Task: estimate the ML-DFT (r2SCAN) result for La8Ga24O47Te (11-2) in P1, No. 1.
Answer: surface formation energy 1.04 J/m²

Task: estimate the ML-r²SCAN+rVV10 result for KNaZn4SiPt (10-1) in P21/c, No. 14.
Answer: surface formation energy 0.67 J/m²

Task: estimate the ML-r²SCAN+rVV10 result for Sb2InGaTe4 (001) in I-42m, No. 121.
Answer: surface formation energy 0.26 J/m²

Task: estimate the ML-DFT (r2SCAN) result for Mg3Nb5Al6V10 (10-10) in P63/mcm, No. 193.
Answer: surface formation energy 1.89 J/m²

Q: What does ML-DFT (r2SCAN) give for Hf5GaSn2 (101) in I4/mcm, No. 140?
A: The surface formation energy is 1.72 J/m².

Q: What does ML-DFT (r2SCAN) give for CuBa5V12O30 (101) in Amm2, No. 38?
A: The surface formation energy is 0.70 J/m².

Task: estimate the ML-DFT (r2SCAN) result for CaPdAl3 (110) in I4mm, No. 107.
Answer: surface formation energy 1.17 J/m²

Q: What does ML-DFT (r2SCAN) give for Ba2Fe2O7 (01-15) in R3m, No. 160?
A: The surface formation energy is 0.58 J/m².

Q: What does ML-r²SCAN+rVV10 give for the (111) surface of Rb3BP2 in C2/c?
A: The surface formation energy is 0.31 J/m².

Q: What does ML-DFT (PBEsol) give for Fe3CoSi4 (0001) in P31, No. 144?
A: The surface formation energy is 2.71 J/m².

Task: estimate the ML-DFT (r2SCAN) result for the (100) surface of Ba2GeN2 in Cmce.
Answer: surface formation energy 0.43 J/m²

Q: What does ML-r²SCAN+rVV10 give for Be2PbSiP4 (100) in I-4, No. 82?
A: The surface formation energy is 1.09 J/m².

Q: What does ML-DFT (r2SCAN) give for Ag2Fe4S7 (001) in P21, No. 4?
A: The surface formation energy is 0.34 J/m².

Q: What does ML-DFT (r2SCAN) give for the (100) surface of TiNbPd2 in P4/mmm?
A: The surface formation energy is 2.16 J/m².

Task: estimate the ML-DFT (r2SCAN) result for Ti7Ni6 (0001) in R-3m, No. 166.
Answer: surface formation energy 2.12 J/m²

Q: What does ML-DFT (r2SCAN) give for a (13-2)-oriented surface of CuIn2O2(PO4) in C2/m, No. 12?
A: The surface formation energy is 0.70 J/m².

Task: estimate the ML-DFT (r2SCAN) result for Tl10Pb10S21O14 (011) in P1, No. 1.
Answer: surface formation energy 0.23 J/m²

Q: What does ML-DFT (r2SCAN) give for the (221) surface of Ca5Ga6O14 in Cmc21?
A: The surface formation energy is 1.19 J/m².

Q: What does ML-DFT (r2SCAN) give for RbTiF4 (201) in P4/nmm, No. 129?
A: The surface formation energy is 0.41 J/m².

Task: estimate the ML-DFT (r2SCAN) result for the (001) surface of UAsSb in P4/nmm.
Answer: surface formation energy 0.65 J/m²

Task: estimate the ML-DFT (r2SCAN) result for the (010) surface of Cu3YbO6 in Cmmm.
Answer: surface formation energy 0.89 J/m²

Q: What does ML-DFT (r2SCAN) give for La3ZnAl2 (110) in P4/mmm, No. 123?
A: The surface formation energy is 0.93 J/m².

Q: What does ML-DFT (r2SCAN) give for Eu2SiO3Cl2 (310) in I4/m, No. 87?
A: The surface formation energy is 0.54 J/m².

Q: What does ML-DFT (r2SCAN) give for the (210) surface of V2Si in Pnma?
A: The surface formation energy is 2.47 J/m².